Estimates for ideal, clean interfaces

HfS2(0001) (P-3m1) grown on KAuO2(001) (Pmmm)
functional: ML-estimated r²SCAN+rVV10
W_sep: 0.3 J m-2

MoSi2(110) (I4/mmm) grown on NiSi2(111) (Fm-3m)
functional: ML-estimated r²SCAN+rVV10
W_sep: 2.4 J m-2

Fm-3m Au(111) on P63/mcm Ta5N6(0001)
functional: ML-estimated r²SCAN+rVV10
W_sep: 2.8 J m-2

CuAu(101) on LiYF4(101) (scheelite structure)
functional: ML-estimated r²SCAN+rVV10
remark: this method failed a lab check: a work of adhesion's change between two substrates
W_sep: 0.5 J m-2

LaCd(110) (Pm-3m) grown on ScGe2(021) (Cmcm)
functional: ML-estimated r²SCAN+rVV10
W_sep: 2.4 J m-2

Cu2GeTe3(010) (Imm2) grown on Ag2BaS2(10-11) (P-3m1)
functional: ML-estimated r²SCAN+rVV10
remark: this method failed a lab check: work of separation
W_sep: 0.4 J m-2

TiRe(110) (Pm-3m) grown on RbI(110) (Fm-3m)
functional: ML-estimated r²SCAN+rVV10
remark: this method failed a lab check: work of separation
W_sep: 0.7 J m-2

ZnSe(110) (F-43m) grown on Ca3SiO(100) (Pnma)
functional: ML-estimated r²SCAN+rVV10
W_sep: 1.1 J m-2

R-3c Al2O3(01-12) on F-43m LiZnN(110)
functional: ML-estimated r²SCAN+rVV10
W_sep: 1.9 J m-2

Pt2Ge(11-21) (P-62m) grown on ScPt3(111) (Pm-3m)
functional: ML-estimated r²SCAN+rVV10
W_sep: 3.3 J m-2

NiSi2(111) (Fm-3m) grown on Fe3Al2Si4(010) (Cmcm)
functional: ML-estimated r²SCAN+rVV10
W_sep: 3 J m-2

Tl(0001)/Mo2N(100) interface
functional: ML-estimated r²SCAN+rVV10
remark: this method has passed no lab check, and failed one on pairs that react
W_sep: 1.6 J m-2